Estimates, from a fitted model

For each compound: ML-estimated band gap [electron-volts]; ML-estimated bulk modulus B [gigapascals]; ML-estimated volume per atom [Å³/atom]; ML-estimated thermal conductivity κ [W/(cm K)]
Mo0.46W0.54S2, 2.0, 55, 17.76, 0.78
B6Bi, 1.8, 145, 10.48, 0.33
GeBi4S7, 1.0, 41.8, 24.6, 0.0072
SmB2O4F, 6.7, 126, 10.48, 0.031
KTaN2, 2.6, 72, 17.64, 0.067
K4NaSb3Se7, 1.6, 17.7, 31.2, 0.0057
TlTbS1.98Se0.02, 2.0, 47.6, 26.0, 0.011
AgAl0.96Ga0.04S2, 3.3, 72, 20.9, 0.009
Ba3Tl2S4, 2.6, 34.4, 31.2, 0.009
Lu0.9Yb0.1VO4, 3.8, 147, 12.90, 0.068
Zn0.89Mn0.11Te, 2.3, 47.6, 28.3, 0.038
Ag2Sn0.94Ge0.06Te3, 0.26, 34.7, 32.0, 0.0050
Ti0.6Mg0.4O2 (#141), 3.2, 152, 11.26, 0.063
CsAu0.94Ag0.06I3, 1.1, 14.2, 41.9, 0.0047
CsCeAg0.2Cu0.8S3, 1.6, 35.1, 27.0, 0.010
RbMgH3, 4.5, 32.0, 14.40, 0.048
Dy3WI3O6, 2.5, 61, 19.79, 0.016
Ni0.05Fe0.95SeCl7, 2.2, 11.4, 27.5, 0.012
Ba2TbGaSe5, 2.2, 43.8, 28.8, 0.0074
Rb3Zr2As5S18, 2.2, 18.1, 26.1, 0.009
Ba6FeC2N7 (#18), 1.3, 51, 20.5, 0.013
HfCa3S2I6, 2.9, 18.8, 34.8, 0.008
Tl2SnNi2S8As2, 1.4, 30.9, 22.4, 0.008
Y6MnSi2O14, 4.5, 147, 12.89, 0.025